Calculated results with some random noise added

compound & symmetry & system & functional & result \\
\hline
zinc-blende AlAs & F-43m & Be on Al's site next to a vacancy of As & approximate DFT-HSE06 & E(2+/0) - E_VBM 0.39 eV \\
Si & - & interstitial sodium atom complexed with substitutional platinum & approximate DFT-HSE06 & E(0/1-) - E_VBM 0.78 eV \\